Wherever a method is named below, the value is a machine-learned estimate of what it would give, not a calculation or measurement. Some random noise has been added.

For the bulk-to-interface transfer energy (dopant energy at the best interface site minus that in the semiconductor) of an interstitial F atom at the boundary between Si(111) and a film of LaSe (remark: an idealized interface), ML-predicted r2SCAN yields -3.22 eV.
Question: For the Ta(110)/δ-MoN-type MoN(10-10) interface after the addition of 9.3 atoms/nm² of S (remark: not checked against measurements), what is the relaxed film-substrate work of separation in ML-predicted r2SCAN? Answer: about 0.4 J/m2.
With the ML-predicted r2SCAN functional, the relaxed separation work (lower of the values for leaving the impurity on the film or on the substrate) for Ni(001) on β-NaFeO2-type LiGaO2(010) with B at a dose of 1.1e15 cm^-2 between them (remark: not checked against measurements) works out to 2.6 J/m².
The dopant segregation energy for the CaAl2/Si(111) interface with Al on a host lattice site (remark: an idealized interface), according to ML-predicted r2SCAN, is about -1.0 eV.
This section concerns a layer of Cd(0001) on a substrate of B-ended aluminium diboride-type ScB2(11-21) with N at an areal density of 13.1 nm^-2 sandwiched between them (remark: not checked against measurements), whose separation energy per unit area (after relaxation, impurity kept on the side that minimizes the energy) in ML-predicted r2SCAN is 0.6 J/m².
Evaluating the pair binding energy for Ru at a site normally held by B as a nearest neighbour of substitutional C on the B site in zinc-blende BAs (remark: all defects neutral) with ML-predicted HSE06 gives about 0.4 eV.
Method: ML-predicted HSE06; property: association energy (energy released on pairing, with all species neutral); structure: orthorhombic Si2N2O with Se substituting for O sitting right next to Mn substituting for Si; value: about 1.86 eV.
At the ML-predicted HSE06 level, the interstitial binding energy (relative to the existing neutral cluster and a distant neutral interstitial, positive if bound) for one Ti atom in an interstitial position attached to the Ga3V cluster in Si is 1.8 eV.
The ML-predicted HSE06 number for the binding energy of a pair of adjacent defects in SrTiO3 (I4/mcm) comprising the In-on-Sr substitution and the N interstitial (remark: all defects neutral) is 3.47 eV.
Entry for the Sb(0001)/TaN-ended ε-Fe2N-type Ta2N(-12-11) interface after the addition of 12.7 atoms of H per square nanometre (remark: this method has passed no lab check, and failed one on pairs that react): ML-predicted r2SCAN+rVV10 relaxed work of separation (cost per unit area of detaching the film, with the impurity on the more favourable face) = 0.5 J/m².
The attachment energy (one extra neutral interstitial joining a neutral cluster, positive if bound) for an interstitial Zr atom attached to a complex of one vacancy and four As on adjoining lattice sites in germanium, according to ML-predicted HSE06, is 1.6 eV.
The ML-predicted r2SCAN number for the minimum segregation energy (interface minus semiconductor interior, at the most favourable site) of Al on a host lattice site where ZrW2 meets Si(001) (remark: an idealized interface) is -1.4 eV.
Evaluating the relaxed adhesion energy (work per area to split the interface, minimized over which surface keeps the impurity) for an interface holding B impurities at 1.1e15 cm⁻² between TiN(001) and ThO2(110) (fluorite structure) (remark: not checked against measurements) with ML-predicted r2SCAN gives 0.9 J/m2.
Turning to the Cl interstitial and a substitutional Co atom in adjacent positions in the Ge lattice, the ML-predicted HSE06 neutral complex binding energy amounts to 1.0 eV.
